Properties predicted by machine learning for real and hypothetical materials (not calculations):

ML-HSE06 run on La4Sb2Te3 (space group Cmcm) finished: estimated band gap = 0.1 eV
an ML model of an optimally tuned hybrid run on Sr3MgAlCO2N (space group R3m) finished: estimated band gap = 2.3 eV
ML-HSE06 run on NiGa53 (space group F-43m) finished: estimated band gap = 0.0 eV
ML-HSE06 run on YTiNbMo2O12 (space group Cm) finished: estimated band gap = 3.9 eV
ML-HSE06 run on MgScMoO4 (space group P42/mcm) finished: estimated band gap = 2.8 eV
ML-HSE06 run on Cs2Rb2CdAs2 (space group R-3m) finished: estimated band gap = 1.1 eV
ML-HSE06 run on MgV3(BO4)4 (space group P1) finished: estimated band gap = 1.6 eV
ML-HSE06 run on zinc tin nitride (space group I-42d) finished: estimated band gap = 1.1 eV
ML-DD-r²SCANH with spin-orbit coupling run on gallium sesquitelluride (space group Cc) finished: estimated band gap = 1.3 eV
ML-HSE06 run on Rb2Ba2Sr2Bi2P (space group P63/mmc) finished: estimated band gap = 0.0 eV
ML-HSE06 run on ordered In0.25Ga0.75S (space group Cmce) finished: estimated band gap = 2.4 eV
ML-HSE06 run on Fe3Cu2Ni3Ir2Rh6 (space group P-3c1) finished: estimated band gap = 0.0 eV
ML-HSE06 run on SrSe (space group P21) finished: estimated band gap = 3.0 eV
ML-HSE06 run on Sr15MgSn16Se48 (space group I-42m) finished: estimated band gap = 1.3 eV
ML-HSE06 run on CsTl2IF2 (space group P21/m) finished: estimated band gap = 3.7 eV
ML-HSE06 run on K6CdTe4 (space group P63mc) finished: estimated band gap = 2.5 eV